Estimates from a network trained on simulations for known or invented materials

We ran ML-r²SCAN on the (010) face of IrTaTi₄ (C2/m, no. 12) and found that its specific surface energy is 2.25 J/m^2. When the (110) surface of Nb2WSi (P42/nbc) is calculated with ML-r²SCAN, the specific surface energy is 2.57 J/m^2. When the (001) face of InMg₂KO₄ (P2/m, no. 10) is calculated with ML-r²SCAN, the specific surface energy is 0.80 J/m^2. When the (010) surface of ZnTeO4 (Cmmm) is calculated with ML-r²SCAN, the specific surface energy is 0.43 J/m^2.